Machine-learning estimates, not calculations

surrogate HSE06 predicts that the Ti–Sr complex (TiGa–SrGa) in zinc-blende gallium(III) phosphide (#216) has a binding energy Eb (Fermi energy at the conduction band edge, > 0 is attractive) of -0.16 eV.
ML-estimated HSE06 gives the S–F complex (SO–FO) in HfZrO4 (HZO) (#7) (modeled as an ordered alloy) a binding energy Eb ((F_{O}–S_{O})[7+] from F_{O}[+] + S_{O}[6+], > 0 is attractive) of -0.68 eV.
estimated HSE06 predicts that Mn on Hf's site next to interstitial Li in monoclinic HfO2 (P21/c) (remark: shallow levels aren't counted) has an E(-/2-) - E_VBM of 4.56 eV.
surrogate HSE06 predicts that the Li–Ge complex (LiY–GeY) in C-type yttria has a binding energy Eb ((Ge_{Y}–Li_{Y})[0] from Ge_{Y}[+] + Li_{Y}[-], > 0 is attractive) of 0.91 eV.
estimated HSE06 gives the N–Sn complex (N_{i}–Sn_{Ga}) in zinc-blende gallium(III) arsenide (#216) (remark: shallow levels aren't counted) an E_CBM - E(+/0) of 1.09 eV.
estimated HSE06 predicts that the Zn–Ta complex (ZnZr–TaZr) in monoclinic zirconium dioxide (#14) (remark: shallow levels aren't counted) has an E(2+/+) - E_VBM of 0.39 eV.
ML-predicted HSE06 gives the Mn–Ru complex (Mn_{i}–Ru_{C}) in 3C-silicon carbide (remark: shallow levels aren't counted) an E_CBM - E(5+/3+) of 2.01 eV.
ML-HSE06 gives O on C's site next to Sb on C's site in C (Fd-3m) (remark: shallow levels aren't counted) an E(0/-) - E_VBM of 3.58 eV.
ML-HSE06 predicts that the Hf–Cd complex (HfAl–CdAl) in θ-aluminum oxide has a binding energy Eb ((Cd_{Al}–Hf_{Al})[-] from Cd_{Al}[-] + Hf_{Al}[0], > 0 is attractive) of 0.24 eV.
ML-HSE06 predicts that the H–Cl complex (H_{i}–Cl_{i}) in wurtzite aluminum nitride (#186) has a binding energy Eb ((Cl_{i}–H_{i})[2+] from Cl_{i}[+] + H_{i}[+], > 0 is attractive) of -0.04 eV.
ML-predicted HSE06 gives the Zr–Li complex (ZrB–LiB) in hexagonal boron nitride (remark: shallow levels aren't counted) an E_CBM - E(0/-) of 3.47 eV.
surrogate HSE06 gives Nb on Si's site next to interstitial Cl in diamond cubic Si (Fd-3m) a binding energy Eb (Fermi energy at mid-gap, > 0 is attractive) of 0.3 eV.
surrogate HSE06 predicts that the Cr–Mg complex (Cr_{i}–Mg_{Sc}) in C-type scandia has a binding energy Eb ((Mg_{Sc}–Cr_{i})[-] from Mg_{Sc}[-] + Cr_{i}[0], > 0 is attractive) of 0.35 eV.
ML-HSE06 predicts that the N–Ca complex (N_{i}–Ca_{Ga}) in β-gallium(III) oxide (remark: shallow levels aren't counted) has an E_CBM - E(2+/+) of 3.71 eV.
estimated HSE06 gives Sn on Mo's site next to a vacancy of S in 2H-MoS2 (P63/mmc) a binding energy Eb ((Sn_{Mo}–V_{S})[-] from Sn_{Mo}[-] + V_{S}[0], > 0 is attractive) of 0.86 eV.
ML-estimated HSE06 predicts that interstitial Ta (Ta_{i}) diffusion in cuprite copper(I) oxide (#224) (q = +3) has a migration barrier of 1.34 eV.
ML-HSE06 predicts that Cl on As's site next to Y on Ga's site in CuAu-I ordered InGaAs2 (P-4m2) (an ordered alloy) (remark: shallow levels aren't counted) has an E(+/0) - E_VBM of 0.53 eV.
ML-predicted r²SCAN predicts that interstitial Cl (Cl_{i}) diffusion in rock-salt magnesia (#225) (q = +1) has a migration barrier of 1.43 eV.
estimated HSE06 gives the F–N complex (F_{i}–N_{O}) in wurtzite zinc(II) oxide (#186) a binding energy Eb ((N_{O}–F_{i})[2-] from N_{O}[-] + F_{i}[-], > 0 is attractive) of -0.55 eV.
ML-estimated HSE06 gives the Na–vacancy complex (Na_{i}–V_{O}) in α-quartz silicon dioxide (#154) (remark: shallow levels aren't counted) an E(+/0) - E_VBM of 6.03 eV.
ML-predicted HSE06 gives the Y–C complex (YGa–CGa) in hexagonal gallium(III) nitride a binding energy Eb ((C_{Ga}–Y_{Ga})[2+] from C_{Ga}[2+] + Y_{Ga}[0], > 0 is attractive) of 0.79 eV.
surrogate HSE06 gives the Zn–P complex (ZnSi–PSi) in β-silicon nitride a binding energy Eb (neutral pair from neutral constituents, > 0 is attractive) of 5.03 eV.
ML-predicted HSE06 predicts that the Mn–In complex (Mn_{i}–In_{Ge}) in diamond-cubic germanium has a binding energy Eb ((In_{Ge}–Mn_{i})[+] from In_{Ge}[-] + Mn_{i}[2+], > 0 is attractive) of 0.83 eV.
estimated HSE06 gives Fe on Si's site next to Hf on Si's site in Si2N2O (Cmc21) a binding energy Eb ((Fe_{Si}–Hf_{Si})[+] from Fe_{Si}[+] + Hf_{Si}[0], > 0 is attractive) of 0.35 eV.